Estimates, from a fitted model

For each compound: ML-estimated elastic constant C12 [GPa]; ML-estimated bulk modulus [GPa]; ML-estimated Young's modulus [gigapascals]; ML-estimated thermal conductivity k [W/(m K)]
RbNiAsO4: 45 57 74 2.83